| Compound | Space group | Theory | High-frequency dielectric constant |
|---|---|---|---|
| Sr7Ge2Nb4S21 | R-3m | ML-r²SCAN | 7.8 |